Properties predicted by machine learning for materials that may not exist (not first-principles results):

According to ML-HSE06 hybrid DFT, Au2SnV3Te6 (gold tin vanadium telluride) (space group P-62m) has an estimated band gap of 0.00 eV.

According to ML-r2SCAN meta-GGA, a (110)-oriented surface of TiAuCo4Ga2 intermetallic (space group I4_1/amd) has a work function of 4.71 eV.

At the ML-r2SCAN meta-GGA level, the (100) surface of Ca2Nb2O7 (space group Cmc21) (from the bulk band edges) shows an ionization energy of 6.18 eV.

According to ML-HSE06 hybrid DFT, Sb replacing Sn in kesterite Cu2MgSnSe4 (remark: further charges may be stable) has a transition level above valence band (0/-1) of 1.06 eV.

According to an ML model of the study of adsorption in HSE06+D4 (starting from r2SCAN's structures), a (110)-oriented surface of NiMnFeS4 (nickel manganese iron sulfide) (space group Imma) has an adsorption energy of S by HSE06+D4 of 0.21 eV.

At the ML-r2SCAN meta-GGA level, Y4Zr4Pb2O17 (yttrium zirconium lead oxide) (space group C2/c) shows a mean lattice thermal conductivity with one isotope of each element at 300 K by the Boltzmann equation in r2SCAN of 1.70 W/(m K).

According to ML-r2SCAN+U, PbMg3V16O36 (lead magnesium vanadium oxide) (space group I4) has a hole mass of 19.3 m_e.

According to ML-r2SCAN+rVV10, Rh(111)/1L WSi2N4 has a unrelaxed work of separation of 0.54 J/m².

According to ML-r2SCAN meta-GGA, the SnTa/amorphous SiO2 interface (remark: a learned potential made the glass; this method failed a lab check) has an effective work function of 4.47 eV.

At the ML-r2SCAN meta-GGA level, the NbY/amorphous Al2O3 interface, with 4.5 O/nm² at the interface (remark: a learned potential made the glass; this method failed a lab check) shows an effective work function of 3.27 eV.

At the ML-r2SCAN meta-GGA level, La3P2O2N5 (space group I4/mmm) shows a shear modulus of 95 GPa.

According to ML-r2SCAN meta-GGA, NbGe2Au (space group I4/mmm) has an energy of formation of -0.09 eV/atom.